# Machine-learning estimates for real and hypothetical materials (not first-principles results)

ML-r²SCAN with HSE06's shift run on amorphous Zr52Nb48 oxide (remark: a learned potential made the glass; this method failed a lab check) finished: predicted Tauc band gap = 4.32 eV
ML-DFT-r2SCAN run on Sr3Ga3TaTi2O14 (P321) finished: effective mass of a hole (m*h) = 5.3 mₑ
ML-DFT-r2SCAN run on LiPdIn4 (Cmcm, #63) finished: bulk modulus K = 59 GPa
ML-DFT-HSE06 run on RaSrWO5 (Pnma, #62), (1 0 0) face, from the bulk band edges finished: E_vac − E_VBM = 6.09 eV
ML-r²SCAN+rVV10 run on non-crystalline indium-germanium-antimony-tellurium (27 at.% In, 33 at.% Ge, 8 at.% Sb and 32 at.% Te) (remark: a learned potential made the glass) finished: density = 5.88 g/cm³
ML-r²SCAN with HSE06 band edges run on InAlP2(001)/ZrNi3 interface (remark: this method failed a lab check) finished: electron barrier height = 0.98 eV
ML-DFT-r2SCAN run on Mg15Hf48AuC16 (Fmm2, #42) finished: bulk modulus K = 114 GPa
ML-DFT-r2SCAN run on Ba2NF (R3m, #160) finished: effective mass of a hole (m*h) = 6.6 mₑ
ML-DFT-r2SCAN run on PdPtH (P-6m2, #187), (0001) face finished: surface energy = 1.15 J/m^2
ML-DFT-r2SCAN run on Li6Hf7Zr4O25 (Pca21, #29) finished: effective mass of a hole (m*h) = 4.6 mₑ
ML-DFT-r2SCAN run on V2Mn2C (P4/mmm, #123) finished: plasma frequency = 3.29 eV
an ML model of a learned potential run on non-crystalline Si26Ta9.1O44.7N20.1 finished: density = 4.00 g/cm³
ML-DFT-r2SCAN run on CrNbCoBi (R3m, #160) finished: plasma frequency = 2.65 eV
ML-r²SCAN with HSE06 band edges run on Si(110)/Ti3SiC2 interface, with Cl segregation (remark: this method failed a lab check) finished: electron barrier height = 0.33 eV
ML-DFT-HSE06 run on GeZrCrO6 (Cmc21, #36) finished: predicted bandgap energy = 2.04 eV
ML-DFT-r2SCAN run on Hf3Ga on amorphous HfO2 (remark: a learned potential made the glass) finished: unrelaxed interfacial separation energy per unit area = 3.44 J/m^2
ML-DFT-r2SCAN run on NaBa3TiO6 (P63/m) finished: E_f = -2.78 eV atom⁻¹
ML-r²SCAN+rVV10 run on 2L-TcTe2 (remark: this method failed a lab check) finished: interfacial work of separation = 0.329 J/m^2
ML-r²SCAN and r²SCAN+rVV10 run on Mg2Zn3SeS4 (Cm) finished: ε(0) = 7.6
ML-DFT-r2SCAN run on Tm2O2(TiN2) (P-3m1, #164) finished: ε(0) = 58.8
ML-DFT-r2SCAN run on AgBe3GaO5 (P3m1, #156) finished: ε(0) = 9.0
ML-RPBE run on Sc3NiGe3 (C2/m, #12), (2 0 -1) face finished: RPBE ΔE_ads(*C) = 2.56 eV
ML-r²SCAN+rVV10 run on Sc2Au3P3 (Pmmm, #47), (1 0 1) face finished: work function φ = 4.67 eV
ML-DFT-r2SCAN run on LaPd3 (Pm-3m, #221) finished: shear modulus = 43.9 GPa
ML-DFT-r2SCAN run on a-SiO2/a-HfO2 interface with V–Tm oxide interlayer (cation ratio 75:25) (remark: a learned potential made the glass; this method failed a lab check; the HfO2 is largely crystalline) finished: ΔVT = -0.159 V
ML-DFT-HSE06 run on Sm3ReO8 (P21/c) (remark: 4f levels left out) finished: predicted bandgap energy = 3.06 eV
ML-DFT-r2SCAN run on LaV gate on Al2O3 (remark: a learned potential made the glass) finished: unrelaxed interfacial separation energy per unit area = 2.90 J/m^2
ML-DFT-r2SCAN run on Ti16In4FeCo3 (P3, #143) finished: E_f = -0.17 eV atom⁻¹
ML-r²SCAN+rVV10 run on amorphous As37Te45Se18 (remark: a learned potential made the glass) finished: energy of formation from the elements = 0.08 eV atom⁻¹
ML-r²SCAN with hybrid band edges run on Al0.7Si0.3O1.65/InP (remark: a learned potential made the glass; this method failed a lab check) finished: conduction-band offset ΔEc (barrier for electrons) = 3.44 eV
ML-DFT-r2SCAN run on Zr9SBrN5O (P3m1) finished: intrinsic resistivity at 300 K = 70 micro-ohm cm
ML-DFT-HSE06 run on RaLu2F8 (C2/m) finished: predicted bandgap energy = 9.32 eV